Approximate values: calculated results with some random noise added.

Next is MoO3(100) [Pnma] with an InGaSb2(100) [P-4m2] [zincblende (110)] overlayer, where approximate r2SCAN+rVV10 with HSE06 band edges puts the conduction band discontinuity ΔEc (positive if higher in InGaSb2) at -0.52 eV.
Estimated conduction band discontinuity ΔEc (positive if higher in NiSi3P4) for SnO(001) [P4/nmm] with a NiSi3P4(100) [I-42m] overlayer (approximate r2SCAN+rVV10 with HSE06 band edges): 0.3 eV.
Method: approximate r2SCAN+rVV10 with HSE06 band edges; property: conduction band discontinuity ΔEc (positive if higher in BaNb2O6); structure: Cu2SiSe3(010) [Cc] with a BaNb2O6(010) [C222_1] overlayer; value: about -0.72 eV.
Evaluating the conduction band discontinuity ΔEc (positive if higher in AlGaAs2) for K2O(111) [Fm-3m] with an AlGaAs2(100) [P-4m2] [zincblende (110)] overlayer with approximate r2SCAN+rVV10 with HSE06 band edges gives about -2.12 eV.
Using approximate r2SCAN+rVV10 with HSE06 band edges, we find that the conduction band discontinuity ΔEc (positive if higher in Ca4As2O) for BaHCl(001) [P4/nmm] with a Ca4As2O(001) [I4/mmm] overlayer is -0.35 eV.
We consider Pmn21 AgCd2GaS4(100) on P21/c PrCuS2(001) (remark: 4f levels left out), for which the approximate r2SCAN+rVV10 with HSE06 band edges conduction band discontinuity ΔEc (positive if higher in AgCd2GaS4) is -0.2 eV.
Checked the approximate r2SCAN+rVV10 with HSE06 band edges conduction band discontinuity ΔEc (positive if higher in KAgO) for Sb2Te2Se(0001) [R-3m] with a KAgO(110) [I4/mmm] overlayer and got about 2.34 eV.
If you need the conduction band discontinuity ΔEc (positive if higher in PbO) for Sr3SiO5(110) [P4/ncc] with a PbO(100) [Pbcm] overlayer, approximate r2SCAN+rVV10 with HSE06 band edges gives about -3.55 eV.
For the conduction band discontinuity ΔEc (positive if higher in ZnTe) of CuAlSe2(101) [I-42d] with a ZnTe(110) [F-43m] overlayer, approximate r2SCAN+rVV10 with HSE06 band edges yields -0.19 eV.
The entry for ZnTe(111)B [F-43m] with a Bi4Te3(10-14) [R-3m] overlayer records the approximate r2SCAN+rVV10 with HSE06 band edges conduction band discontinuity ΔEc (positive if higher in Bi4Te3) as about -1.74 eV.
